These calculated values have been blurred a little, so none is exact.

In the approximate r2SCAN meta-GGA description of migration of the Pt interstitial in gallium monophosphide (GaP) (net charge 0), the migration energy (E<sub>m</sub>) for three-dimensional transport is about 0.76 eV.
For a system consisting of migration of the Br interstitial in scandium sesquioxide (Sc<sub>2</sub>O<sub>3</sub>) (Ia-3, bixbyite, singly negative) (remark: In r2SCAN a form with the displaced host atom further from the guest, or the host further rearranged, lies up to 1.2 eV below the lowest compact form), the approximate HSE06 hybrid DFT migration energy (E<sub>m</sub>) for three-dimensional transport is about 1.59 eV.
For reference, the approximate r2SCAN meta-GGA migration barrier along [0 0 1] for Ca migration by the interstitial mechanism in SnO2 (P42/mnm, rutile, charge +2) is about 0.52 eV.
Note that the approximate r2SCAN+rVV10 with HSE06 band edges VBO (film relative to the substrate) for La<sub>2</sub>SiO<sub>5</sub>(10-1) on CaPdF<sub>6</sub>(01-12) is about 2.3 eV.
Within approximate r2SCAN meta-GGA, the change in band lineup (InAs minus GaSb) for boron substituted for gallium at the interface of InAs grown on GaSb(001) (0.66 × 10¹⁴ atoms per square centimeter) comes to 0.00 eV.
The approximate r2SCAN meta-GGA functional places the energy barrier for migration within the (0 0 1) plane for Ge migration by the interstitial mechanism in La2O3 (P-3m1, hexagonal, charge +4) (remark: The lowest form's or the saddle's largest moves, in the smaller cell and then in HSE06, add up to over 0.8 Å, so HSE06's value is less sure) at 1.76 eV.
What does approximate HSE06 hybrid DFT give for the E<sub>bind</sub> (positive means attraction) for C<sub>N</sub><sup>+</sup> + O<sub>N</sub><sup>+</sup> -> (C<sub>N</sub>–O<sub>N</sub>)<sup>2+</sup> of a defect pair of a substitutional C impurity at the N site and a substitutional O impurity at the N site in aluminium nitride (AlN)? -0.83 eV.
For a system consisting of a substitutional C impurity (Ge or Si site) at the Ge-on-Si(111) interface (1.95 × 10¹⁴ atoms per square centimeter), the approximate HSE06 hybrid DFT solute segregation energy ΔE<sub>seg</sub> referenced to a bulk-like site in Si is -0.12 eV.
We consider B migration by the vacancy mechanism in Y2O3 (Ia-3, bixbyite, on Y's site, paired with a vacancy of Y, charge -3), for which the approximate HSE06 hybrid DFT highest TS energy among impurity hops is 2.53 eV.
